Estimates from a network trained on simulations for materials that may not exist (not calculations)

ML-HSE06+SOC gives the InAs/In<sub>x</sub>Al<sub>1−x</sub>As (x = 0.3125) heterojunction, coherently strained to (001)-oriented GaAs an estimated energy gap of the second layer of 1.76 eV. ML-HSE06+SOC gives Mg0.125Zn0.875O/Mg0.375Zn0.625O on GaN(0001) an estimated energy gap of the second layer of 3.33 eV. ML-HSE06+SOC gives the CdS<sub>0.375</sub>Se<sub>0.5625</sub>Te<sub>0.0625</sub>/In<sub>0.125</sub>Al<sub>0.875</sub>As<sub>0.125</sub>Sb<sub>0.875</sub> heterojunction, coherently strained to (110)-oriented CdSe<sub>0.625</sub>Te<sub>0.375</sub> an estimated energy gap of the second layer of 1.34 eV. ML-HSE06+SOC gives the Si<sub>1−x</sub>Ge<sub>x</sub> (x = 0.71875)/Si<sub>1−x</sub>Ge<sub>x</sub> (x = 0.5) heterojunction, coherently strained to (001)-oriented ZnSe an estimated energy gap of the second layer of 0.87 eV. ML-HSE06+SOC gives the Zn<sub>0.625</sub>Mg<sub>0.375</sub>S<sub>0.875</sub>Te<sub>0.125</sub>/Al<sub>x</sub>Ga<sub>1−x</sub>As (x = 0.0625) heterojunction, coherently strained to (001)-oriented InAs an estimated energy gap of the second layer of 0.394 eV. ML-HSE06+SOC gives the In<sub>0.125</sub>Ga<sub>0.875</sub>As<sub>0.125</sub>Sb<sub>0.875</sub>/Hg<sub>0.3125</sub>Cd<sub>0.4375</sub>Mg<sub>0.25</sub>Te heterojunction, coherently strained to (110)-oriented MgSe<sub>0.1875</sub>Te<sub>0.8125</sub> an estimated energy gap of the second layer of 1.03 eV. ML-HSE06+SOC predicts that the Ge/InAs<sub>1−x</sub>P<sub>x</sub> (x = 0.8125) heterojunction, coherently strained to (001)-oriented Si<sub>0.25</sub>Ge<sub>0.75</sub> has an estimated energy gap of the second layer of 1.18 eV. ML-HSE06+SOC gives In0.6875Ga0.3125P/Al0.5625Ga0.4375P on GaAs0.125P0.875(001) an estimated energy gap of the second layer of 2.21 eV. ML-HSE06+SOC predicts that the ZnS<sub>1−x</sub>Se<sub>x</sub> (x = 0.9375)/Zn<sub>x</sub>Mg<sub>1−x</sub>S (x = 0.4375) heterojunction, coherently strained to (001)-oriented InP has an estimated energy gap of the second layer of 3.20 eV. ML-HSE06+SOC gives GaAs0.8125Sb0.1875/AlAs0.9375P0.0625 on GaAs(001) an estimated energy gap of the second layer of 1.98 eV. ML-HSE06+SOC gives the Hg<sub>x</sub>Cd<sub>1−x</sub>Te (x = 0.6875)/InSb heterojunction, coherently strained to (001)-oriented CdSe<sub>0.75</sub>Te<sub>0.25</sub> an estimated energy gap of the second layer of 0.135 eV. ML-HSE06+SOC gives the ZnS<sub>1−x</sub>Se<sub>x</sub> (x = 0.8125)/MgS heterojunction, coherently strained to (110)-oriented Ge an estimated energy gap of the second layer of 4.59 eV. ML-HSE06+SOC gives the In<sub>0.5</sub>Al<sub>0.0625</sub>Ga<sub>0.4375</sub>P/GaAs heterojunction, coherently strained to (001)-oriented Al<sub>0.5</sub>Ga<sub>0.5</sub>As an estimated energy gap of the second layer of 1.29 eV. ML-HSE06+SOC predicts that the GaSb/Al<sub>x</sub>Ga<sub>1−x</sub>Sb (x = 0.375) heterojunction, coherently strained to (001)-oriented InP has an estimated energy gap of the second layer of 0.89 eV. ML-HSE06+SOC gives the MgSe<sub>1−x</sub>Te<sub>x</sub> (x = 0.75)/CdSe<sub>1−x</sub>Te<sub>x</sub> (x = 0.4375) heterojunction, coherently strained to (001)-oriented Zn<sub>0.5</sub>Cd<sub>0.5</sub>Te an estimated energy gap of the second layer of 1.15 eV. ML-HSE06+SOC gives the In<sub>0.125</sub>Al<sub>0.75</sub>Ga<sub>0.125</sub>N/GaN heterojunction, coherently strained to (10−10)-oriented AlN an estimated energy gap of the second layer of 3.39 eV.